Estimated by a model fitted to DFT

When Co_Si bound to a nearest-neighbour Si vacancy [0] in Si (diamond-cubic) is calculated with ML-predicted r2SCAN, the energy barrier for diffusion (excluding formation) is 1.2 eV.
We ran estimated HSE06 on P on Hf's site next to P on Hf's site in HfZrO4 (Pc) (an ordered alloy) and found that its binding energy (positive if they attract) (between neutral defects) is 1.65 eV.
When the 1NN complex of substitutional Be on the Hf site with the H_i defect in monoclinic HfO2 is calculated with estimated HSE06, the fixed-charge binding energy (q = -3) is 0.02 eV.
When an empty Si lattice site and Sn substituting for Si side by side in zinc-blende SiGe (an ordered alloy) is calculated with ML-HSE06, the energy gain upon Sn_Si(0) + v_Si(-1) → Sn_Si–v_Si(-1) is 0.22 eV.
When Zn at a site normally held by Ga directly beside C at an interstitial site in zinc-blende GaAs (F-43m) is calculated with surrogate HSE06 (remark: shallow levels aren't counted), the transition level above valence band (0/-1) is 0.64 eV.
We ran ML-predicted HSE06 on a complex of C on the N site and Te replacing a N atom in wurtzite GaN (P63mc) and found that its energy lowering upon pairing, C_N(0) + Te_N(+1) → C_N–Te_N(+1) is 0.81 eV.
We ran ML-HSE06 on a complex of zirconium on the aluminum site and a fluorine atom at an interstitial site in corundum (Al2O3) and found that its E_B (neutral) is 5.47 eV.
We ran estimated HSE06 on the 1NN complex of the Cl-on-N substitution with substitutional Mg on the Al site in w-AlN and found that its binding energy (positive if they attract) (Cl_N(+2) + Mg_Al(-1) → Cl_N–Mg_Al(+1)) is 1.54 eV.